These calculated values have been blurred a little, so none is exact.

Our approximate HSE estimate of the substitutional impurity energy in the bulk of the germanium, referenced to the principal interfacial site for Al_Ge or Al_Si at the Ge/Si(110) interface (1.59×10¹⁴ atoms/cm²) is about -0.1 eV.
When the Al0.125In0.875As/Ga0.9375Al0.0625Sb heterojunction, coherently strained to (001)-oriented In0.125Ga0.875Sb is treated with approximate HSE06+SOC, the barrier height for holes going from the first layer to the second layer is -0.56 eV.
We report the approximate r²SCAN migration barrier for 3D percolation for migration of the zirconium interstitial in rhombohedral lithium tantalate (q = +4) (remark: The r2SCAN search in the smaller supercell gave a path whose top lies 0.2 eV above this path's highest saddle in that same cell; In r2SCAN the search met a form with two or more host atoms on other elements' sites, 1.7 eV under the path's top) as about 4.4 eV.
In the case of O on As's site next to interstitial H in zinc-blende GaAs (F-43m), the binding energy E_b for (O_{As}–H_{i})^× formed from O_{As}^• + H_{i}′ (positive = bound) from approximate HSE is about 1.68 eV.
The approximate HSE data give the metastable (−4/−5) CTL above the VBM for the germanium–vacancy complex (Ge_{Zr}–V_{Zr}) in monoclinic zirconia (remark: Ge_Zr–v_Zr(-4) may not be converged) as about 4.17 eV.
[approximate HSE] The binding energy E_b for neutral pair from neutral constituents (positive = bound) for interstitial H next to interstitial H in tetragonal SrTiO3 (I4/mcm) (remark: sensitive to the host's soft mode; the perfect host can distort, which the reference lacks) is -0.12 eV.
